Machine-learning estimates, not calculations

estimated r²SCAN+rVV10 gives LaMg3 (110) grown on Sr2SnS4 (100) (remark: this method failed a lab check: work of separation) a W_sep of 1.64 J/m^2.
estimated r²SCAN+rVV10 gives scandium diboride (10-11) grown on titanium hydride (101) a W_sep of 2.35 J/m^2.
estimated r²SCAN+rVV10 gives P21/c Pt5Se4(001) on Fm-3m CaF2(110) (remark: this method failed a lab check: work of separation) a W_sep of 0.41 J/m^2.
estimated r²SCAN+rVV10 gives zirconium monosilicide (010) grown on Nb5Se4 (110) a W_sep of 1.42 J/m^2.
estimated r²SCAN+rVV10 predicts that calcium titanate (100) grown on sodium magnesium fluoride (001) has a W_sep of 1.9 J/m^2.
estimated r²SCAN+rVV10 gives c-BN (100) grown on lanthanum borate (101) a W_sep of 2.7 J/m^2.
estimated r²SCAN+rVV10 gives dimolybdenum nitride (001) grown on beryllium fluoride (01-11) (remark: this method failed a lab check: work of separation) a W_sep of 0.93 J/m^2.
estimated r²SCAN+rVV10 predicts that ytterbium (100) grown on Sr4As2O (001) (remark: this method failed a lab check: work of separation) has a W_sep of 0.74 J/m^2.